Approximate values from a learned model for possibly hypothetical materials (not first-principles results):

With ML-r2SCAN, we obtain for Cu8O5SbY [P-6] a κph,min of 0.790 W/m·K.
With ML-r2SCAN+U, we obtain for Mg3Fe4O7 [Immm] a κph,min of 1.96 W/m·K.
With ML-r2SCAN, we obtain for Ag4Pd3Pt [C2/m] (remark: probably metallic, and in good metals electrons carry most of the heat) a κph,min of 0.691 W/m·K.
With ML-r2SCAN, we obtain for Mn2NdZn [Cmcm] (remark: probably metallic, and in good metals electrons carry most of the heat) a κph,min of 0.666 W/m·K.